Estimated by a model fitted to DFT

Task: estimate the estimated HSE06 result for the As-on-In substitution in the first coordination shell of Zn substituting for In in zinc-blende InP.
Answer: binding energy for E_F pinned at the conduction band's bottom 0.06 eV

Task: estimate the ML-HSE06 result for a nearest-neighbor pair of an extra, interstitial Ni atom and a C_W substitution in 2H-WSe2 (P63/mmc).
Answer: binding energy associated with C_W(-1) + Ni_i(+1) → C_W–Ni_i(0) 1.1 eV

Q: What does estimated HSE06 give for a single Sb atom replacing C next to the Ni_i defect in cubic diamond (C)?
A: The pair binding energy (Sb_C(+1) + Ni_i(-1) + e⁻ → Sb_C–Ni_i(-1)) is 2.17 eV.

Task: estimate the ML-estimated HSE06 result for the O_N-O_N pair in wurtzite AlN (P63mc).
Answer: Fermi-level-dependent binding energy at the conduction band's bottom 0.33 eV

Q: What does surrogate HSE06 give for the nearest-neighbour configuration of Cl occupying one O site and a single Ti atom replacing Be in wurtzite BeO?
A: The binding energy for E_F pinned at mid-gap is -0.09 eV.

Q: What does ML-HSE06 give for the Sc_Ga-Zn_Ga complex in In0.5Ga0.5As, with In and Ga in alternate (001) planes (the real alloy is mostly random)?
A: The Fermi-level-dependent binding energy at the valence band's top is -0.01 eV.

Task: estimate the ML-predicted HSE06 result for the Cd_Zn-Ni_i complex in wurtzite ZnO.
Answer: binding energy (positive if they attract) (Cd_Zn(0) + Ni_i(+2) → Cd_Zn–Ni_i(+2)) 0.11 eV

Q: What does estimated HSE06 give for a C_i interstitial next to interstitial O in monoclinic ZrO2 (P21/c)?
A: The complex binding energy for total charge 0 is 1.9 eV.